ML-r2SCAN+rVV10 gives monolayer ZrSe2 on Pt3Sn(111) a rigid work of separation of 0.99 J/m^2.
ML-r2SCAN+rVV10 predicts that 1L MoSi2N4 on a ZrSiS electrode has a rigid work of separation of 0.32 J/m^2.
ML-r2SCAN+rVV10 predicts that 1L MoSe2 on a Cu(111) electrode has a rigid work of separation of 0.91 J/m^2.
ML-r2SCAN+rVV10 predicts that monolayer WS2 on Mo(110) has a rigid work of separation of 1.61 J/m^2.
ML-r2SCAN+rVV10 gives 1L arsenene on a Pt3Sn(111) electrode a rigid work of separation of 1.51 J/m^2.
ML-r2SCAN+rVV10 predicts that monolayer PtTe2 on PdBi2 has a rigid work of separation of 0.46 J/m^2.
ML-r2SCAN+rVV10 gives 1L SnO on a NbS2 electrode a rigid work of separation of 0.30 J/m^2.
ML-r2SCAN+rVV10 gives 1L WSSe (S side down) on a NiTe2 electrode a rigid work of separation of 0.29 J/m^2.